compound  space group  system  functional  remark  result
L21 Co₂MnSn(110)/tetragonal Hg₂GeSe₄(001) interface  -  -  ML-r2SCAN+rVV10 with HSE06 band edges  this method failed a lab check  φ_Bn 0.17 eV
Bi7Ta3O18  P1  interstitial Ta, in the growth that favours it most  ML-r2SCAN with HSE06 band edges  further charges may be stable  defect formation energy E^f for a mid-gap Fermi level 2.02 eV
Au₅Ge₂As₃  I4/mmm, #139  -  ML-r2SCAN+rVV10  -  bulk modulus K 101 GPa
RhBiSe (201) surface  P2₁3, #198  -  ML-r2SCAN meta-GGA  -  E_surf 0.95 J/m2
ZnSeO₃(H₂O) homobilayer  -  -  ML-r2SCAN+rVV10  this method failed a lab check  energy per unit area required to separate the layers 0.267 J/m2
Sc₆Rh₅Si  Cmmm, #65  -  ML-r2SCAN meta-GGA  -  shear modulus 45.0 GPa
BiGaTeO₆  P312, #149  substitutional chromium impurity at the gallium site, under the most favorable growth conditions for the defect  ML-r2SCAN with HSE06 band edges  further charges may be stable  defect formation energy E^f for a mid-gap Fermi level -0.17 eV
RbInS₂ (01-12) surface  R3c, #161  -  an ML model of the study of adsorption in HSE06+D4 (starting from r2SCAN+rVV10's structures)  -  CO adsorption energy (HSE06+D4) -0.33 eV
Fe₆H  C2/m, #12  -  ML-r2SCAN meta-GGA  -  ρ(300 K) 16.3 μΩ cm
molybdenum iron boride  P4/mbm, #127  -  ML-r2SCAN meta-GGA  without LO-TO splitting  highest phonon wavenumber at q = 0 (without LO–TO splitting) 699 cm^-1
amorphous Ge₀.₀₇Si₀.₁₆As₀.₂₄Se₀.₅₃  -  -  ML-r2SCAN+D3  a learned potential made the glass  formation energy E_f -0.18 eV atom⁻¹
amorphous Bi₀.₆₂Si₀.₂Pb₀.₁₈O₁.₅₁  -  -  ML-r2SCAN+rVV10  a learned potential made the glass  ΔE_f -1.71 eV atom⁻¹